A fitted model's guesses for real and hypothetical materials (not calculations):

When a neutral Se vacancy in Na2LiPSe4 in I-4 (Se-rich) is calculated with ML-HSE06+D3, the formation energy is 1.37 eV.

We ran ML-r2SCAN meta-GGA on neutral V$_{Ti}$ in Fe$_{3}$In$_{2}$Ti$_{2}$ in #166 (under titanium-rich conditions) and found that its formation energy is 2.00 eV.

We ran ML-r2SCAN meta-GGA on neutral V$_{Cu}$ in Cu$_{3}$SSe$_{3}$Ta in #160 (under copper-rich conditions) and found that its formation energy is 0.96 eV.

When a neutral O vacancy in CaFeMoO4 in I-42m (O-rich) is calculated with ML-r2SCAN meta-GGA, the formation energy is 4.80 eV.